Crystal; Space group; System; Theory; Remark; Result
ordered Cr₂Se₀.₅S₂.₅; P1; -; ML-hybrid DFT (HSE06); -; high-frequency dielectric constant 10.0
Ir (111) coating on HfSiO₄ (101); -; -; ML-r²SCAN+rVV10; this method failed a lab check; work of separation W_sep 1.19 J m⁻²
RuAl (110)/WS₂ monolayer; -; -; ML-r²SCAN+rVV10 with HSE06 band edges; this method failed a lab check; electron injection barrier 0.84 eV
glassy (HfO₂)₀.₅₁₈(Al₂O₃)₀.₂₀₅(SiO₂)₀.₂₇₇; -; -; ML-r²SCAN+rVV10; a learned potential made the glass; modulus of elasticity 126 GPa
Li1 Mn2 Np1 O6; P2₁/c; -; ML-DFT (r2SCAN); -; CBM effective mass 5.0 m₀
NpGeSe; P4/nmm; neutral Se vacancy, Se-rich; ML-DFT (r2SCAN); -; defect formation enthalpy ΔH_f 3.70 eV
A15 tungsten; -; dilute Te solute; ML-DFT (r2SCAN); -; heat of solution ΔH_sol from the pure element 3.04 eV
Nb₃In contact on In₂AsP (110); -; -; ML-DFT (r2SCAN); -; interface energy E_int 0.26 J m⁻²
Cs1 O5 Sr2 Y1; Immm; -; ML-hybrid DFT (HSE06); -; predicted electronic band gap 4.25 eV
Ag2 Pt7 Se3; R3̄m; -; ML-DFT (r2SCAN); -; ΔE_f -0.13 eV/atom
Dy1 Rb1 Se2; R3̄m; V_Se defect; ML-hybrid DFT (HSE06); "further charges may be stable; 4f levels left out"; transition level ε(0/+1) measured from the VBM 2.50 eV
ZnLu2GeO6; R3; O migration by the vacancy mechanism, charge: -2, path: the easiest; ML-r²SCAN on a learned potential's paths; -; diffusion energy barrier 0.85 eV